Approximate values from a learned model.

At the ML-r²SCAN+rVV10 level, Ta0.81Ba0.11Ge0.08O2.295 glass (remark: a learned potential made the glass) shows a formation energy of -2.99 eV/atom. According to ML-r²SCAN+rVV10, Ag0.25Si0.08Te0.67 glass (remark: a learned potential made the glass) has a formation energy of 0.03 eV/atom. According to ML-r²SCAN+rVV10, Zr0.75Ta0.15Sr0.1O1.975 glass (remark: a learned potential made the glass) has a formation energy of -3.55 eV/atom. At the ML-r²SCAN+rVV10 level, amorphous B63H24N13 at 2.288 g/cm³ (remark: a learned potential made the glass) shows a formation energy of -0.11 eV/atom.